A fitted model's guesses for materials that may not exist

K2PdO2 (space group Immm), neutral O vacancy, O-rich by ML-r²SCAN => energy of formation 3.31 eV